Compound	Space group	System	Theory	Remark	Ionisation energy [eV]
La4ZrTi2O12 (11-2)	C2/m	-	ML-r2SCAN	-	5.95
Li6Mg2PaSbO10 (10-14)	R-3m	-	ML-r2SCAN	-	5.24
CsKIn5Bi5S16 (100)	P21/c	-	ML-r2SCAN+rVV10	-	5.39
Er3GaS6 (110)	Cmc21	-	ML-r2SCAN	4f levels left out	5.81
Cs4Br3Cl (151)	Cmmm	-	ML-r2SCAN+rVV10	-	5.71
CdNiP2O7	C2	(041) surface	ML-r2SCAN+U	-	7.41
HgCd2ZnSb4 (10-1)	P21	-	ML-r2SCAN	-	4.59
TaVGeO7	P-421c	(101) surface	ML-r2SCAN	-	7.97
Ba2CeThP3N (100)	C2	-	ML-r2SCAN+rVV10	-	3.34
HgCdSe2	Pna21	(110) surface	ML-r2SCAN+rVV10	-	5.71
CaSb2Te4 (101)	Pnma	-	ML-r2SCAN	-	4.95
SbS2	C2/m	(111) surface	ML-r2SCAN+rVV10	-	5.45
Al4SiS8 (001)	P-1	-	ML-r2SCAN+rVV10	-	6.31
Ba2Si5N8 (100)	Pmn21	-	ML-r2SCAN+rVV10	-	5.13
YSb3S6 (010)	Pmn21	-	ML-r2SCAN	-	6.06
LiSmS2 (02-21)	R-3m	-	ML-r2SCAN+rVV10	4f levels left out	5.45
barium telluride (BaTe)	Pnma	(010)-oriented surface	ML-r2SCAN+rVV10	-	4.32
Ca3Ce2HfP6 (201)	C2/m	-	ML-r2SCAN+rVV10	-	4.08
CsRbAl2As2O7 (012)	P21/m	-	ML-r2SCAN	-	4.75
Fe6O7F5 (1-11)	P1	-	ML-r2SCAN	-	6.66
barium selenate (BaSeO4)	P21/c	(011)-oriented surface	ML-r2SCAN	-	7.36
magnesium germanium nitride (MgGeN2)	Pna21	(120)-oriented surface	ML-r2SCAN	-	4.85
barium zincate (BaZnO2)	P3121	(01-12)-oriented surface	ML-PBEsol	-	4.39
LiHoBr4	C2/c	(110) surface	ML-r2SCAN+rVV10	4f levels left out	7.44
Ag4In3Al(SeO4)8	C2/m	(20-1) surface	ML-r2SCAN	-	6.22
Zn7Au(O2)8	P-1	(10-1) surface	ML-r2SCAN	-	5.55
Lu3CuO5 (10-12)	P-6m2	-	ML-r2SCAN	-	4.14
TlNdTe2 (02-21)	R-3m	-	ML-r2SCAN	4f levels left out	4.59
ScI4 (010)	P-1	-	ML-r2SCAN+rVV10	-	6.47
Cs2PdF2Cl4 (101)	I4/mmm	-	ML-r2SCAN+rVV10	-	6.88
ScS2 (131)	C2/m	-	ML-r2SCAN+rVV10	-	5.79
sodium hexafluoroantimonate(V) (NaSbF6)	Fm-3m	(100)-oriented surface	ML-r2SCAN+rVV10	-	10.27